README: all listed values are machine-learned estimates of what the stated method would give and should not be cited as calculations or measurements. Some random noise has been added.

Based on ML-predicted r2SCAN, the relaxed separation energy per unit area for the CuPd(110)/WO3(010) (monoclinic tungsten trioxide structure) stack with 6.3e14 H atoms per square centimetre between the layers (remark: not checked against measurements) is estimated at 0.24 J/m2.
For a defect pair in Si with substitutional Br on the Si site next to the Pd_i defect, we find the ML-predicted HSE06 pairing energy (isolated neutral defects minus neutral pair, positive if bound) to be 2.0 eV.
For the segregation energy per dopant atom for As on a host lattice site where TiAl (L10) meets Si(001) (remark: an idealized interface), the ML-predicted r2SCAN value is -0.7 eV.
As for W(110) on B-ended HfB2(0001) (aluminium diboride structure) with a sheet density of 5.9e14 F atoms per cm² trapped beneath the film (remark: not checked against measurements), the separation energy per unit area (after relaxation, impurity kept on the side that minimizes the energy) with ML-predicted r2SCAN comes out at 1.18 J/m2.
